Machine-learning estimates, not calculations

rutile-type RuO₂(100) with a hexagonal Ti₂InN(0001) overlayer
functional: surrogate r2SCAN+rVV10
work per unit area to separate the interface into two free surfaces: 5.56 J m⁻²